# Approximate values from a learned model for real and hypothetical materials

| Formula | Space group | Functional | Electron effective mass [m_e] |
|---|---|---|---|
| Er2S4O11 | C2/c, monoclinic | ML-r2SCAN | 3.7 |